Properties predicted by machine learning for real and hypothetical materials.

According to ML-r²SCAN+rVV10 with HSE06 band edges, orthorhombic Ca3SiO (100) contacted by cubic TiN (100) (remark: this method failed a lab check) has a Φ_Bn of 0.87 eV.
At the ML-r2SCAN meta-GGA level, Mg2InAsN4 (space group I-42m, No. 121) (temperature: 300) shows a r2SCAN-BTE orientationally averaged lattice thermal conductivity at 300 K in the isotopically pure limit of 52 W/mK.
According to ML-r2SCAN meta-GGA, YZrNi4 (space group F-43m) has a ΔE_f of -0.39 eV atom⁻¹.
According to ML-r²SCAN and r²SCAN+rVV10, SrF2·2H2O (space group C2/c, No. 15) has a low-frequency dielectric constant of 6.7.
At the ML-revTPSS level, Mg4RhAg (space group P4/mmm, No. 123) shows an estimated band gap of 0.00 eV.
According to ML-r²SCAN+rVV10, melt-quenched amorphous Si–Al–Ta–Zr–O (14.7 at.% Si, 7.7 at.% Al, 7 at.% Ta, 4 at.% Zr and 66.6 at.% O) (remark: a learned potential made the glass) has a Young's modulus of elasticity of 79 GPa.
At the ML-r2SCAN meta-GGA level, Ta2PdPtSn2 (space group C2/c, No. 15) shows a hole effective mass of 1.10 mₑ.
At the ML-r2SCAN meta-GGA level, Cs3Y(BO3)2 (space group P-3m1, No. 164) shows a low-frequency dielectric constant of 9.2.
At the ML-r²SCAN+rVV10 level, a hexagonal ZrB2 (11-20)/TiO2 (112) (I41/amd) junction (remark: this method failed a lab check) shows a work of separation of 2.03 J m⁻².
According to ML-r²SCAN+rVV10 with HSE06 band edges, cubic LaN (100) contacted by hexagonal AuSn (10-10) (remark: this method failed a lab check) has a Φ_Bn of -0.39 eV.
According to ML-r²SCAN with HSE06 band edges, Au3Cu on BeTe(110) (remark: this method failed a lab check) has a Φ_Bn of 1.81 eV.
According to ML-HSE06 hybrid DFT, the (001) surface of Li3NbO4 (space group C2/m) (from the bulk band edges) has an IP of 7.12 eV.
According to ML-r2SCAN meta-GGA, Y2W2Ge2C (space group C2/m, No. 12) has an estimated band gap of 0.00 eV.
At the ML-r²SCAN+rVV10 level, SbRu3O4 (space group Im-3, No. 204) shows a shear modulus G of 69 GPa.
According to ML-r2SCAN meta-GGA, BeHgSi2Sb4 (space group I-4, No. 82) (temperature: 300) has a r2SCAN-BTE orientationally averaged lattice thermal conductivity at 300 K in the isotopically pure limit of 7.2 W/mK.
According to ML-r²SCAN with HSE06 band edges, substitutional Te on the Sb site in Sr2RhSbO6 (space group P21/c, No. 14) (remark: further charges may be stable) has a transition level ε(+1/0) measured from the VBM of 1.91 eV.